Please note that all values here are machine-learned estimates of the indicated method's results, not actual calculations or measurements. Some random noise has been added.

Evaluating the segregation energy (negative when the best interface site is more stable than a site inside the semiconductor) for Ge at a site normally held by Si at the plane of contact between Mo3Ge (A15) and Si(111) (remark: an idealized interface) with estimated r2SCAN gives -0.2 eV.
For the Co_i defect at the interface between V4As3 and Si(111) (remark: an idealized interface), we find the estimated r2SCAN best-site segregation energy (interface minus semiconductor interior) to be about -2.4 eV.
Within estimated r2SCAN, the bulk-to-interface segregation energy for Bi substituting for Si at the interface of Si(001) with an overlayer of LaZn (relaxed from COD 9008827) (remark: an idealized interface) comes to about -1.7 eV.
The table lists the estimated r2SCAN interface segregation energy (referenced to the dopant inside the semiconductor, negative if the best interface site attracts it) for the H interstitial where ZrSi (FeB type) meets Si(110) (remark: an idealized interface) as -1.36 eV.
The predicted interface segregation energy (referenced to the dopant inside the semiconductor, negative if the best interface site attracts it) for interstitial Nb where ScGe (CrB type) meets SiGe(001) (remark: an idealized interface), using estimated r2SCAN, is -1.4 eV.
Note on PtGe2 on Si(110) with one Pd atom in an interstitial position at the interface (remark: an idealized interface): segregation energy per atom (most stable interface position minus a position inside the semiconductor) with estimated r2SCAN is about -1.30 eV.
Here the segregation energy (negative when the best interface site is more stable than a site inside the semiconductor) for an interface between Li and Si(001) containing the Co_i defect (remark: an idealized interface) is given by estimated r2SCAN as -1.09 eV.
The segregation energy (best interface site versus semiconductor bulk, negative values favour pile-up) for the Mo3Ge (A15)/Si(111) interface with P on the Si sublattice (remark: an idealized interface), according to estimated r2SCAN, is -0.9 eV.
Within estimated r2SCAN, the dopant segregation energy (positive if the dopant prefers the semiconductor interior to every interface site) for the amorphous SiO2/Ge(001) interface with interstitial O (remark: an idealized interface; a learned potential made the glass) comes to -0.5 eV.
Property: segregation energy (energy change on moving the dopant from inside the semiconductor to its most stable interface site); system: a single Te atom replacing Si at the plane of contact between CaSi (CrB type) and Si(110) (remark: an idealized interface); estimated r2SCAN value: about -1.84 eV.
